ML estimates for real and hypothetical materials (not first-principles results):

Compound & Functional & Remark & Energy of formation from the elements [eV per atom] \\
\hline
amorphous Ta76Hf24 oxide & ML-r2SCAN+rVV10 & a learned potential made the glass & -3.18 \\
ZrSiHfO$_{x}$N$_{y}$ glass (Zr:Si:Hf = 71:15:14, O:N = 72:28) & ML-r2SCAN+rVV10 & a learned potential made the glass & -2.97 \\
Hf$_{0.48}$Al$_{0.34}$La$_{0.18}$O$_{1.74}$ glass & ML-r2SCAN+rVV10 & a learned potential made the glass & -3.60 \\
Ga$_{4}$Se$_{96}$ glass & ML-r2SCAN+rVV10 & a learned potential made the glass & 0.04 \\
amorphous Ta42W34Hf24 oxide & ML-r2SCAN+rVV10 & a learned potential made the glass & -2.85 \\
glassy B$_{13}$Fe$_{59}$Hf$_{19}$Ta$_{9}$ & ML-DFT-r2SCAN & a learned potential made the glass & -0.01 \\
Se$_{37}$Ta$_{30}$Te$_{33}$ glass & ML-r2SCAN+rVV10 & a learned potential made the glass & -0.51 \\
amorphous Sn49Zn24Ga18Al9 oxide & ML-r2SCAN+rVV10 & a learned potential made the glass & -1.88 \\
amorphous B36Sr33Ni31 oxide & ML-r2SCAN+rVV10 & a learned potential made the glass & -2.56 \\
In$_{0.44}$W$_{0.32}$Zn$_{0.24}$O$_{1.86}$ glass & ML-r2SCAN+rVV10 & a learned potential made the glass & -1.96 \\
ZnWO$_{x}$N$_{y}$ glass (Zn:W = 59:41, O:N = 73:27) & ML-r2SCAN+rVV10 & a learned potential made the glass & -1.57 \\
Si$_{0.55}$La$_{0.23}$Al$_{0.22}$O$_{1.775}$ glass & ML-r2SCAN+rVV10 & a learned potential made the glass & -3.23 \\
glassy Au$_{11}$Ca$_{24}$Fe$_{9}$Ta$_{56}$ & ML-DFT-r2SCAN & a learned potential made the glass & 0.19 \\
Te$_{0.54}$Hf$_{0.27}$Ga$_{0.19}$O$_{1.905}$ glass & ML-r2SCAN+rVV10 & a learned potential made the glass & -1.97 \\
glassy B$_{28}$Cu$_{10}$Fe$_{62}$ & ML-DFT-r2SCAN & a learned potential made the glass & 0.03 \\
TaBaSrO$_{x}$N$_{y}$ glass (Ta:Ba:Sr = 47:36:17, O:N = 89:11) & ML-r2SCAN+rVV10 & a learned potential made the glass & -3.02 \\